Machine-learning estimates, not calculations

Crystal	Method	Remark	Work of separation per unit area [J m⁻²]
film of Fe3O4(100) on BiS2(10-1)	ML-predicted r2SCAN+rVV10	this method failed a lab check: work of separation	1.07
Pm-3m ThTe(110) on F-43m GaAs(110)	ML-predicted r2SCAN+rVV10	this method failed a lab check: work of separation	1.55
I4/mmm NbGa3(001) on P-43m Cu3TaTe4(100)	ML-predicted r2SCAN+rVV10	this method failed a lab check: work of separation	0.95
P3121 IrGe4(10-11) on Fm-3m YSb(100)	ML-predicted r2SCAN+rVV10	-	1.44